Estimated by a model fitted to DFT

surrogate r²SCAN+rVV10 run on Pbcn CaNb2O6(010) on Fm-3m CaF2(110) finished: W_sep = 1.04 J m⁻²
surrogate r²SCAN+rVV10 run on film of tetragonal MnAl(201) on chalcopyrite MgGeP2(001) (remark: this method failed a lab check: work of separation) finished: W_sep = 2.12 J m⁻²
surrogate r²SCAN+rVV10 run on film of B2 YAg(110) on orthorhombic BaPbO3(001) (remark: this method failed a lab check: work of separation) finished: W_sep = 4.78 J m⁻²
surrogate r²SCAN+rVV10 run on film of orthorhombic NbB(001) on monoclinic CuAl(11-2) finished: W_sep = 3.89 J m⁻²